Surrogate-model predictions

* m-HfO$_{2}$, defect pair of a tungsten substitutional on hafnium and the vanadium interstitial: estimated HSE06 (remark: shallow levels aren't counted) transition level (4+/5+) above E$_{v}$ 2.02 eV
* wurtzite GaN in P63mc, extra, interstitial Ga atom next to a N interstitial: ML-HSE06 (remark: shallow levels aren't counted) depth of the +2/0 level below the CBM 0.76 eV